compound, space group, case, theory, remark, result
Sc2Te4Zn, Cmce, point defect Te_i, ML-HSE06 hybrid DFT, further charges may be stable, E(+/0) - E_VBM 0.2 eV
Mn3Rh, P42/mnm, "one manganese and one rhodium atom with their lattice sites swapped, charge: 0", ML-r2SCAN meta-GGA, -, total energy change on exchanging the positions of two nearby atoms 0.6 eV
"melt-quenched amorphous silicon-carbon (85 at.% Si and 15 at.% C, mass density 2.525 g cm⁻³)", -, -, ML-r2SCAN meta-GGA, a learned potential made the glass, total dielectric constant (electronic + ionic) 19
"calcium metaantimonate (11-20)/ScAl3N4(010) [wurtzite (11-20)], fit 2", -, -, ML-r2SCAN+rVV10 with HSE06 band edges, -, valence-band edge of the film above that of the substrate -1.8 eV
melt-quenched amorphous ZrLaOx (Zr:La = 86:14), -, -, ML-r2SCAN+rVV10, a learned potential made the glass, modulus of elasticity 129 GPa
Na4Mg3ZnH12, P-1, -, ML-HSE06 hybrid DFT, -, predicted bandgap 3.8 eV
"Pm-3m TlCl(110) on Immm LiC(101), fit 3", -, -, ML-r2SCAN+rVV10 with HSE06 band edges, -, valence-band edge of the film above that of the substrate 1.0 eV
AlAu4, I4/m, "point defect V_Au (q = 0), under gold-rich conditions", ML-r2SCAN meta-GGA, -, defect formation enthalpy ΔHf 0.4 eV
PbTiO3/BiLuO3 on AgNbO3(001), -, -, an ML model of a dielectric-dependent hybrid + spin-orbit coupling, this method failed a lab check, valence-band edge of the first layer above that of the second layer -0.1 eV
Zr(0001) on SnO2(101) (rutile structure), -, -, ML-r2SCAN+rVV10, this method failed a lab check, reversible work per unit area to separate the interface into two free surfaces 5.3 J/m²
lithium orthovanadate (Li3VO4), P2/c, -, ML-HSE06 hybrid DFT, -, electronic dielectric constant 4.2
C20H42S2, P-1, evaluated at temperature T = 300 K, ML-r2SCAN+rVV10, -, isotopically pure κph 1.7 W m-1 K-1
(110) HfMg2Se4 surface, P4122, -, ML-r2SCAN meta-GGA, -, surface energy σ 0.5 J/m²
CdMg4Se5, I4/m, -, ML-HSE06+D3, -, predicted bandgap 1.7 eV
magnesium telluride (MgTe), P63mc, "Mg interstitial migration, ion charge: 2, path: the easiest", ML-r2SCAN+rVV10 on a learned potential's paths, -, activation energy for migration 0.6 eV
"interface of β-Al0.25In0.25Ga1.5O3 with β-AlIn0.25Ga0.75O3, pseudomorphic on β-AlGaO3(−201)", -, -, an ML model of a dielectric-dependent hybrid + spin-orbit coupling, this method failed a lab check, conduction-band edge of the second layer above that of the first layer 0.5 eV
Ba2H6LaW, C2/m, -, ML-r2SCAN+U and HSE06, -, static εr 16
melt-quenched amorphous Ga–Se (23 at.% Ga and 77 at.% Se), -, -, ML-r2SCAN+D3, a learned potential made the glass, formation energy per atom -0.3 eV per atom
film of nickel(001) on B-terminated tantalum diboride (0001) (aluminium diboride structure), -, -, ML-r2SCAN+rVV10, this method failed a lab check, reversible work per unit area to separate the interface into two free surfaces 4.6 J/m²
LiGaS2, R-3m, at 300 K, ML-r2SCAN meta-GGA, -, isotopically pure κph 2.8 W m-1 K-1
MnBeSi2As4, I-4, at 300 K, ML-r2SCAN meta-GGA, -, isotopically pure κph 32 W m-1 K-1
K2Ni(NbO3)2·4H2O, P21/c, -, ML-r2SCAN+U+rVV10 and HSE06, -, electronic dielectric constant 3.0
Hf3NiRh2Ga3, P-62m, -, ML-r2SCAN meta-GGA, -, predicted bandgap 0.0 eV
film of cobalt(0001) on O-terminated PtCoO2(01−11) (delafossite structure), -, -, ML-r2SCAN+rVV10, this method failed a lab check, reversible work per unit area to separate the interface into two free surfaces 2.8 J/m²
AgAs3Be2Sn2, C2, evaluated at temperature T = 300 K, ML-r2SCAN+rVV10, -, isotopically pure κph 5 W m-1 K-1
Pt3Sn(111) on HfO2(100) (polar orthorhombic hafnia structure), -, -, ML-r2SCAN+rVV10 with HSE06 band edges, -, Schottky barrier Φn 2.3 eV
Ba2Ir3ZnSn4, P-4m2, -, ML-r2SCAN meta-GGA, -, unscreened plasma frequency 3.7 eV
AgNi(SO4)F, P-1, -, ML-r2SCAN+U, -, hole effective mass 8 m_0
"potassium magnesium fluoride (110)/cesium fluoride (100), fit 2", -, -, ML-r2SCAN+rVV10 with HSE06 band edges, -, valence-band edge of the film above that of the substrate -2.2 eV
AgMg(110) on KCl(001) (rock salt structure), -, -, ML-r2SCAN+rVV10 with HSE06 band edges, -, Schottky barrier Φn 2.3 eV
H5C15NCl4O5, C2/c, -, ML-r2SCAN+rVV10, -, CBM effective mass 7 m_0
amorphous La53Ta47 oxide, -, -, ML-r2SCAN+rVV10, a learned potential made the glass, modulus of elasticity 85 GPa